# Predictions of a model fitted to DFT for known or invented materials (not first-principles results)

When amorphous Y53Sr37Hf10 oxide is calculated with ML-r2SCAN meta-GGA (remark: a learned potential made the glass), the static k value is 16.4.

We ran ML-r2SCAN meta-GGA on a (100)-oriented surface of Ir2As3Te (P21, No. 4) and found that its specific surface energy is 0.94 J m⁻².

We ran ML-r2SCAN meta-GGA on Pt3NiB2 (C2/m, No. 12) and found that its plasma frequency is 5.01 eV.

When BiSe2 (C2/m) is calculated with ML-r2SCAN+rVV10, the Tr(κ_L)/3 of the isotopically pure material at 300 K (BTE, r2SCAN functional) is 1.47 W m⁻¹ K⁻¹.

We ran ML-B3LYP on W2Pb3ZnBe2O12 (Ia-3d, No. 230) (remark: without LO-TO splitting) and found that its maximum zone-center phonon frequency (no LO-TO splitting) is 923 1/cm.

We ran ML-r2SCAN+rVV10 with HSE06 band edges on Ir(001) on BaWO4(001) (scheelite structure) and found that its Schottky barrier Φ_n is 2.52 eV.

We ran ML-DD-RSH-CAM on the point defect F_Te in IrSbTe (P213, No. 198) (remark: further charges may be stable) and found that its (+1/0) defect level above the top of the valence band is 0.98 eV.

When the point defect Ca_Ta in TaZr3Ca23RbO32 (Amm2, No. 38) is calculated with ML-r2SCAN with HSE06 band edges (remark: further charges may be stable), the acceptor ionization energy (0/-1) is 1.16 eV.

We ran ML-r2SCAN meta-GGA on Pd2Ag3NaF12 (C2, No. 5) (remark: without LO-TO splitting) and found that its maximum zone-center phonon frequency (no LO-TO splitting) is 563 1/cm.

We ran ML-r2SCAN+rVV10 on C16H12ClNO2S (Cc, No. 9) and found that its rigidity modulus is 4.82 GPa.

We ran ML-r2SCAN meta-GGA on Sr2TbCu2GaO7 (Ima2) (remark: without LO-TO splitting) and found that its maximum zone-center phonon frequency (no LO-TO splitting) is 694 1/cm.

When a NbSn2/6H-SiC(0001) stack is calculated with ML-r2SCAN meta-GGA, the interfacial energy is 1.80 J m⁻².

We ran an ML model of the study of a defect (r2SCAN, against HSE06's band edges) on the point defect Ni_i in lutetium tantalate (P2/c, No. 13) (remark: further charges may be stable) and found that its energy of formation of the defect with the Fermi energy at the gap centre, in the growth limit that favours it is 1.89 eV.

When a Ti3Rh5/Si(110) stack, with O segregated at the interface is calculated with ML-r2SCAN with HSE06 band edges (remark: this method failed a lab check), the Schottky barrier Φ_n is 0.61 eV.

We ran ML-r2SCAN meta-GGA on a (110)-oriented surface of Ir2Fe5Mn (P4/mmm, No. 123) and found that its specific surface energy is 2.43 J m⁻².

When Nb3W2Mo (Pmn21) is calculated with ML-r2SCAN meta-GGA, the rigidity modulus is 79 GPa.

We ran ML-r2SCAN meta-GGA on TiH2 on Ge(110) and found that its interfacial energy is 1.08 J m⁻².

When Rh6Cu3MnCs3Se8S6 (R-3m, No. 166) is calculated with ML-r2SCAN meta-GGA, the m_h is 3.3 m_0.

We ran ML-r2SCAN+rVV10 on the fcc Rh(111)/cuprite Cu2O(111) interface (remark: this method failed a lab check) and found that its work per unit area to separate the interface into two free surfaces is 2.58 J m⁻².

We ran ML-r2SCAN+rVV10 on melt-quenched amorphous La–In–O (36.4 at.% La, 3.6 at.% In and 60 at.% O) (remark: a learned potential made the glass) and found that its modulus of elasticity in tension is 77 GPa.

We ran ML-r2SCAN meta-GGA on Ru3CoZr2Si4 (P-4m2, No. 115) and found that its plasma frequency is 4.00 eV.

We ran ML-r2SCAN with HSE06 band edges on Si vacancy in SiSb2H28C20O9 (P1) (remark: further charges may be stable) and found that its acceptor ionization energy (0/-1) is 2.69 eV.

We ran ML-r2SCAN+U on NiNa4SeO6 (C2, No. 5) and found that its estimated band-gap energy is 2.11 eV.

We ran ML-r2SCAN meta-GGA on the (100) surface of K2CdF4 (Pbam) (from the bulk band edges) and found that its ionization potential (IP) is 6.93 eV.